Machine-learning estimates, not calculations

{"compound": "4H-SiC", "system": "Se replacing Si next to vanadium replacing Si", "method": "surrogate DFT-HSE06", "pairing energy (> 0 is attractive) for neutral defects [eV]": 1.04}
{"compound": "diamond cubic Si", "space_group": "Fd-3m", "system": "complex of a Li interstitial and an extra, interstitial Na atom", "method": "surrogate HSE06", "binding energy at E_F = the conduction band's bottom [eV]": 0}
{"compound": "rutile GeO2", "system": "one Al atom in place of a host Ge atom next to a single F interstitial", "method": "estimated HSE06", "fixed-charge binding energy for Al_Ge(-1) + F_i(+1) → Al_Ge–F_i(0) [eV]": 1.04}
{"compound": "monoclinic HfO2", "space_group": "P21/c", "system": "Sn at a Hf site beside C substituting for Hf", "method": "ML-predicted HSE06", "binding energy (Fermi level at mid-gap) [eV]": 0.41}
{"compound": "zinc-blende GaAs", "space_group": "F-43m", "system": "nearest-neighbor pair of an extra, interstitial copper atom and nitrogen at an arsenic site", "method": "ML-predicted HSE06", "binding energy of the pair in charge state -1 [eV]": 0.61}
{"compound": "hexagonal GaN", "system": "P in place of one Ga atom beside Hf on the Ga site", "method": "ML-predicted HSE06", "defect-pair binding energy for Hf_Ga(+1) + P_Ga(+2) → Hf_Ga–P_Ga(+3) [eV]": -0.76}
{"compound": "θ-Al2O3", "system": "carbon substituting for oxygen next to an aluminum atom at an interstitial site", "method": "surrogate HSE06", "binding energy for C_O(+4) + Al_i(+3) → C_O–Al_i(+7) [eV]": -3.45}
{"compound": "monoclinic ZrO2", "system": "Ag on Zr's site next to Li on Zr's site", "method": "ML-HSE06", "fixed-charge binding energy for Ag_Zr(-3) + Li_Zr(-3) → Ag_Zr–Li_Zr(-6) [eV]": -1.26}
{"compound": "hafnon, HfSiO4", "system": "Y on the Hf sublattice and Zr on the Si sublattice on neighbouring sites", "method": "surrogate HSE06", "binding energy, neutral complex from neutral partners [eV]": 0.29}
{"compound": "α-quartz SiO2", "system": "vacant Si site beside a Sn_Si substitution", "method": "estimated HSE06", "binding energy of the complex formed via Sn_Si(0) + v_Si(-1) → Sn_Si–v_Si(-1) [eV]": 2.68}
{"compound": "Ge-I", "system": "substitutional In on the Ge site adjacent to one Te atom in place of a host Ge atom", "method": "ML-estimated HSE06", "binding energy (Fermi level at mid-gap) [eV]": 0.89}
{"compound": "wurtzite AlN", "system": "1NN complex of P occupying one Al site with the C_N substitutional defect", "method": "ML-predicted HSE06", "equilibrium binding energy at mid-gap [eV]": 2.39}
{"compound": "2H-WS2", "space_group": "P63/mmc", "system": "Mg_W-O_S pair", "method": "surrogate HSE06", "neutral-state association energy [eV]": 0.88}
{"compound": "rhombohedral perovskite LaAlO3", "system": "Cu at a site normally held by Al and the Ga_Al substitutional defect on neighbouring sites", "method": "estimated HSE06", "E_B (neutral) [eV]": 0.1}
{"compound": "HfZrO4", "space_group": "Pc", "system": "Li replacing a Zr atom next to P in place of one O atom, an ordered alloy", "method": "estimated HSE06", "binding energy of the complex formed via Li_Zr(-1) + P_O(+5) → Li_Zr–P_O(+4) [eV]": 5.3}
{"compound": "B4 ZnO", "system": "tantalum substituting for zinc beside sulfur on the oxygen site", "method": "surrogate HSE06", "binding energy with the Fermi level at the conduction band's bottom [eV]": -0.01}
{"compound": "zinc-blende GaP", "system": "N_P-Li_i pair", "method": "ML-estimated HSE06", "pair binding energy for a Fermi level at mid-gap [eV]": -0.03}
{"compound": "Cu2O", "space_group": "Pn-3m", "system": "aluminum atom occupying a copper site paired with interstitial nickel", "method": "estimated HSE06", "binding energy associated with Al_Cu(0) + Ni_i(0) → Al_Cu–Ni_i(0) [eV]": 0.15}
{"compound": "zinc-blende InP", "system": "one Fe atom in an interstitial position with the As_In substitutional defect as its nearest neighbour", "method": "ML-HSE06", "binding energy at E_F = the valence band's top [eV]": -0.56}
{"compound": "zinc-blende GaSb", "space_group": "F-43m", "system": "Hf on Ga's site next to interstitial vanadium (V, which isn't a vacancy)", "method": "estimated HSE", "Eb for (Hf_Ga–vanadium_i)•• formed from Hf_Ga• + vanadium_i• (energy released on pairing) [eV]": -0.03}
{"compound": "fluorite CaF2", "system": "single Co interstitial and interstitial O on neighbouring sites", "method": "surrogate HSE06", "equilibrium binding energy at mid-gap [eV]": 1.69}
{"compound": "hexagonal La2O3", "system": "nearest-neighbour pair of the Sb_La substitutional defect and Re on the La sublattice", "method": "ML-estimated HSE06", "equilibrium binding energy at the conduction band's bottom [eV]": -0.03}
{"compound": "cubic Y2O3", "space_group": "Ia-3", "system": "single Ca atom replacing Y paired with Cu at a site normally held by Y at nearest-neighbour distance", "method": "estimated HSE06", "neutral complex dissociation energy [eV]": 0.94}
{"compound": "rutile SnO2", "system": "vacancy of O next to interstitial Ni", "method": "ML-HSE06", "fixed-charge binding energy for v_O(0) + Ni_i(+1) → v_O–Ni_i(+1) [eV]": 0.99}
{"compound": "crystalline InGaZnO4, with Ga and Zn ordered in rows", "system": "La_In-Mg_Ga pair", "method": "ML-predicted HSE06", "charge-conserving binding energy for La_In(0) + Mg_Ga(0) → La_In–Mg_Ga(0) [eV]": 0.16}
{"compound": "sinoite (Si2N2O)", "system": "nearest-neighbor pair of a Cu atom at an interstitial site and Ba in place of one Si atom", "method": "estimated HSE06", "binding energy of the 0 complex [eV]": 2.08}
{"compound": "C", "space_group": "Fd-3m", "system": "tellurium substituting for carbon paired with a Fe_i interstitial", "method": "ML-HSE06", "binding energy for all-neutral constituents [eV]": 2.02}
{"compound": "rutile (TiO2)", "system": "substitutional Se on the O sublattice beside Na in place of one Ti atom", "method": "estimated HSE06", "pair binding energy at total charge +1 [eV]": 1.21}
{"compound": "β-Ga2O3", "space_group": "C2/m", "system": "complex of Zn in place of one Ga atom and a Mn_i interstitial", "method": "ML-HSE06", "binding energy of the +1 complex [eV]": 1.21}
{"compound": "wurtzite BeO", "space_group": "P63mc", "system": "Ge substituting for Be as a nearest neighbour of one F atom in an interstitial position", "method": "ML-HSE06", "binding energy with the Fermi level at the valence band's top [eV]": -1.27}